Estimates, from a fitted model

For each compound: ML-estimated fundamental gap [eV]; ML-estimated Debye θ [kelvins]; ML-estimated melting point [kelvin]; ML-estimated volume per atom [Å³ per atom]
Yb$_4$Ti$_2$W$_{0.08}$S$_{2.92}$O$_7$ | 2.08 370 1943 14.02
Cd$_4$As$_2$Si$_3$ | 0.88 242 856 22.6
Mg3Cu2Bi2Se5O18 | 2.80 340 1097 13.54
BaLi2SiS4 | 4.22 315 1467 21.6
Al0.54Ga0.46P0.56Sb0.44 | 1.70 356 1348 23.7
Cd0.52Zn0.48Se | 2.07 218 1461 25.4
aluminum manganese nitride (Al$_{0.97}$Mn$_{0.03}$N) | 5.20 917 2611 10.46
CsPb$_{0.37}$Te$_{0.63}$I$_3$ | 1.50 106 796 45.9